Estimates, from a fitted model

Columns: ML-estimated band gap [eV]; ML-estimated formation enthalpy [eV per atom]
Ga0.9Al0.1O = 3.70, -2.13
Zn0.25Cd0.75Se = 1.84, -0.75
MgAl2Se4 = 3.46, -1.24
TbIn3Se1.8S4.2 = 1.24, -1.14
CaCeZn2As3 = 0.49, -0.97
Rb2SiAl4O9 (No. 4) = 6.82, -3.18
LiDy0.91Ca1.09O4 = 4.23, -2.90
K2Li8TiO7 = 4.68, -2.25